Estimates, from a fitted model

# ML-estimated high-frequency dielectric constant; ML-estimated band gap [electron volts]
terbium iodide (TbI2) = 5.7, 1.4
TeCl1.76F2.24 = 3.2, 4.3
Ho2CuB3.4Al0.6O10 = 3.3, 3.2
Ba2Mg2Fe12O21.8S0.2 = 4.6, 2.1
GeC = 7.3, 2.6
GdHg4B3O10 = 3.9, 3.1
ScHPbO4 = 4.4, 2.9
cesium chromium silver oxide (CsCr2AgO7) [P21/c] = 4.0, 1.7
titanium indium oxide (Ti3In4O12) = 5.0, 3.5
aluminum thallium sulfide (AlTlS2) = 6.0, 2.7
cesium sodium ruthenium oxide (CsNa2Ru2O5) = 5.6, 0.67
RbAl(WO4)2 = 3.0, 4.8
barium praseodymium manganese antimonide (Ba3PrMn6Sb7) = 13, 0.30
lanthanum magnesium germanide (La2Mg7Ge5) = 16, 0.40
beryllium vanadium bromide (BeVBr7) = 4.6, 1.7
Al0.64In0.13Ga0.23Sb0.1N0.9 = 5.3, 2.7